Er₅Sb₄P (I4/mmm) by ML-r²SCAN+rVV10 -> imaginary part of the dielectric constant due to interband transitions at 1.25 eV 13
Sr3Yb6Mg2O14 (P63mc) by ML-r²SCAN shifted to the HSE06 gap -> predicted offset of the absorption onset above the band gap 0.05 eV
Al6As (P4/mmm) by ML-r²SCAN -> ε_2 at 633 nm 33
SrY₂Ce₂Ge₂S₃ (Cm) by ML-r²SCAN+rVV10 -> V/N 25 A^3/atom